Properties predicted by machine learning:

| formula | method | valence band lineup (BaTiO3 measured from Ag2SO4) [eV] |
|---|---|---|
| orthorhombic barium titanate (010)/orthorhombic silver sulfate (011) | ML-r2SCAN+rVV10 with HSE06 band edges | 0.25 |